Estimated by a model fitted to DFT

Q: What does ML-predicted r2SCAN+rVV10 give for cubic NiAl(110)/tetragonal Mn2Au(001)?
A: The work of separation (WoS) is 2.84 J/m^2.

Q: What does ML-predicted r2SCAN+rVV10 give for YVO4(110) with a Mo(110) overlayer (remark: this method failed a lab check: a work of adhesion's change between two substrates)?
A: The interfacial cleavage energy is 1.72 J/m^2.

Q: What does ML-predicted r2SCAN+rVV10 give for rhombohedral Bi4Se3(0001)/rhombohedral KLaS2(10-11) (remark: this method failed a lab check: work of separation)?
A: The work of separation (WoS) is 0.29 J/m^2.

Q: What does ML-predicted r2SCAN+rVV10 give for tetragonal Mo2B(101)/orthorhombic ZrSi(010)?
A: The work of separation (WoS) is 3.77 J/m^2.